Output of a DFT surrogate for known or invented materials (not simulated directly):

According to an ML model of a dielectric-dependent hybrid with spin–orbit coupling, SrZr0.75Sn0.25O3/KTaO3 on KTaO3(001) (remark: this method failed a lab check) has a hole barrier from the first layer into the second of -0.30 eV.

At the ML model of a dielectric-dependent hybrid with spin–orbit coupling level, KNb0.5Sb0.5O3/AgTa0.5Nb0.5O3 on LSAT(001) (remark: this method failed a lab check) shows a hole barrier from the first layer into the second of -1.40 eV.

At the ML model of a dielectric-dependent hybrid with spin–orbit coupling level, the β-(Al₀.₇₅In₀.₂₅)₂O₃–β-Al₀.₅In₀.₂₅Ga₁.₂₅O₃ heterointerface grown on β-AlGaO₃(010) (remark: this method failed a lab check) shows a hole barrier from the first layer into the second of -0.33 eV.

According to an ML model of a dielectric-dependent hybrid with spin–orbit coupling, the PbHf₀.₂₅Sn₀.₇₅O₃–LaSc₀.₅Lu₀.₅O₃ heterointerface grown on PbHf₀.₇₅Sn₀.₂₅O₃(001) (remark: this method failed a lab check) has a hole barrier from the first layer into the second of 0.28 eV.

According to an ML model of a dielectric-dependent hybrid with spin–orbit coupling, the KTa₀.₂₅Nb₀.₇₅O₃–Y₀.₅Bi₀.₅Sc₀.₇₅Lu₀.₂₅O₃ heterointerface grown on KTa₀.₂₅Nb₀.₇₅O₃(001) (remark: this method failed a lab check) has a hole barrier from the first layer into the second of -0.89 eV.

At the ML model of a dielectric-dependent hybrid with spin–orbit coupling level, the β-(Al₀.₇₅In₀.₂₅)₂O₃–β-Ga₂O₃ heterointerface grown on β-In₀.₂₅Ga₁.₇₅O₃(2̄01) (remark: this method failed a lab check) shows a hole barrier from the first layer into the second of -0.14 eV.

According to an ML model of a dielectric-dependent hybrid with spin–orbit coupling, the β-(Al₀.₆₂₅Ga₀.₃₇₅)₂O₃–β-(Al₀.₇₅Ga₀.₂₅)₂O₃ heterointerface grown on β-Al₁.₂₅In₀.₂₅Ga₀.₅O₃(2̄01) (remark: this method failed a lab check) has a hole barrier from the first layer into the second of 0.09 eV.

At the ML model of a dielectric-dependent hybrid with spin–orbit coupling level, the K₀.₅Ag₀.₅NbO₃–silver niobate heterointerface grown on KNb₀.₂₅Sb₀.₇₅O₃(001) (remark: this method failed a lab check) shows a hole barrier from the first layer into the second of -0.41 eV.

According to an ML model of a dielectric-dependent hybrid with spin–orbit coupling, the SrHf₀.₇₅Sn₀.₂₅O₃–AgTa₀.₇₅Nb₀.₂₅O₃ heterointerface grown on KNbO₃(001) (remark: this method failed a lab check) has a hole barrier from the first layer into the second of -1.15 eV.

According to an ML model of a dielectric-dependent hybrid with spin–orbit coupling, the β-Al₁.₂₅In₀.₂₅Ga₀.₅O₃–β-(Al₀.₂₅Ga₀.₇₅)₂O₃ heterointerface grown on β-Al₁.₂₅Ga₀.₇₅O₃(001) (remark: this method failed a lab check) has a hole barrier from the first layer into the second of -0.17 eV.

At the ML model of a dielectric-dependent hybrid with spin–orbit coupling level, the LaAl₀.₇₅Lu₀.₂₅O₃–calcium stannate heterointerface grown on KTa₀.₇₅Sb₀.₂₅O₃(001) (remark: this method failed a lab check) shows a hole barrier from the first layer into the second of 1.04 eV.

At the ML model of a dielectric-dependent hybrid with spin–orbit coupling level, KNb0.5Sb0.5O3/AgTaO3 on BaTiO3(001) (remark: this method failed a lab check) shows a hole barrier from the first layer into the second of -0.87 eV.

At the ML model of a dielectric-dependent hybrid with spin–orbit coupling level, PbTiO3/NaTa0.25Nb0.75O3 on Sr0.5Pb0.5SnO3(001) (remark: this method failed a lab check) shows a hole barrier from the first layer into the second of 0.89 eV.

According to an ML model of a dielectric-dependent hybrid with spin–orbit coupling, the strontium hafnate–BaSn₀.₂₅Ti₀.₇₅O₃ heterointerface grown on La₀.₅Y₀.₅ScO₃(001) (remark: this method failed a lab check) has a hole barrier from the first layer into the second of -0.52 eV.

According to an ML model of a dielectric-dependent hybrid with spin–orbit coupling, β-Al0.25In0.25Ga1.5O3/β-Al1.5In0.5O3 on β-Al1.5In0.5O3(−201) (remark: this method failed a lab check) has a hole barrier from the first layer into the second of 0.19 eV.

At the ML model of a dielectric-dependent hybrid with spin–orbit coupling level, CaZr0.75Sn0.25O3/NaSbO3 on K0.5Ag0.5Ta0.75Sb0.25O3(001) (remark: this method failed a lab check) shows a hole barrier from the first layer into the second of 0.17 eV.

According to an ML model of a dielectric-dependent hybrid with spin–orbit coupling, the LaAl₀.₇₅Lu₀.₂₅O₃–calcium stannate heterointerface grown on SrTiO₃(001) (remark: this method failed a lab check) has a hole barrier from the first layer into the second of 1.04 eV.

At the ML model of a dielectric-dependent hybrid with spin–orbit coupling level, the Ca₀.₅Pb₀.₅Zr₀.₂₅Hf₀.₇₅O₃–La₀.₅Bi₀.₅Sc₀.₅Lu₀.₅O₃ heterointerface grown on SrZrO₃(001) (remark: this method failed a lab check) shows a hole barrier from the first layer into the second of 0.20 eV.

At the ML model of a dielectric-dependent hybrid with spin–orbit coupling level, the LaAl₀.₂₅In₀.₇₅O₃–Ba₀.₅Sr₀.₅TiO₃ heterointerface grown on Sr₀.₅Pb₀.₅Sn₀.₅Ti₀.₅O₃(001) (remark: this method failed a lab check) shows a hole barrier from the first layer into the second of -0.13 eV.

At the ML model of a dielectric-dependent hybrid with spin–orbit coupling level, LaLuO3/SrHfO3 on LaLuO3(001) (remark: this method failed a lab check) shows a hole barrier from the first layer into the second of 0.77 eV.

At the ML model of a dielectric-dependent hybrid with spin–orbit coupling level, the Sr₀.₅Ca₀.₅TiO₃–La₀.₅Y₀.₅LuO₃ heterointerface grown on SrZr₀.₇₅Hf₀.₂₅O₃(001) (remark: this method failed a lab check) shows a hole barrier from the first layer into the second of 0.02 eV.

According to an ML model of a dielectric-dependent hybrid with spin–orbit coupling, the Ba₀.₅Pb₀.₅Zr₀.₂₅Ti₀.₇₅O₃–LaAl₀.₂₅Sc₀.₇₅O₃ heterointerface grown on SrTiO₃(001) (remark: this method failed a lab check) has a hole barrier from the first layer into the second of 0.76 eV.

At the ML model of a dielectric-dependent hybrid with spin–orbit coupling level, the β-Al₁.₂₅In₀.₂₅Ga₀.₅O₃–β-AlIn₀.₂₅Ga₀.₇₅O₃ heterointerface grown on β-Al₀.₅In₀.₅GaO₃(001) (remark: this method failed a lab check) shows a hole barrier from the first layer into the second of -0.07 eV.

According to an ML model of a dielectric-dependent hybrid with spin–orbit coupling, the Sr₀.₅Pb₀.₅HfO₃–potassium metaantimonate heterointerface grown on CaTiO₃(001) (remark: this method failed a lab check) has a hole barrier from the first layer into the second of 1.64 eV.